Estimates only: a machine-learned model predicted what each named method would give, and no value below is a calculation or measurement. Some random noise has been added.

According to estimated HSE06, the neutral complex binding energy for the first-neighbour pair formed by Hf at an interstitial site and the Ag_Ge substitutional defect in germanium equals 2.3 eV.
Our estimated HSE06 estimate of the pair binding energy (neutral charge states, negative if unbound) for SiGe, ordered as zinc blende (the real alloy is random) containing Mg substituting for Ge and a single Li atom replacing Si as nearest neighbours is about 2.18 eV.
With exchange and correlation described by estimated HSE06, the trap binding energy (last interstitial only, all species neutral, positive if trapped) for the Mo_i defect added to a vacant site bordered by three Se in substitutional positions in Si (Fd-3m) is 1.1 eV.
The estimated HSE06 functional places the neutral-pair binding energy (positive when the pair is more stable than its separate neutral parts) for a defect pair in wurtzite BeO with one Sb atom in place of a host Be atom next to the Mo interstitial at 0.3 eV.
For the first-neighbour pair formed by one Sb atom in place of a host Ge atom and Li at a site normally held by Ge in Ge, estimated HSE06 gives the pair stabilization energy (energy saved by combining two neutral defects into a neutral complex) as 1.8 eV.
Estimated HSE06 puts the binding energy (energy released when two neutral defects form a neutral pair) for the 1NN complex of one P atom in place of a host Se atom with B at a site normally held by W in bulk 2H-WSe2 at about 0.7 eV.
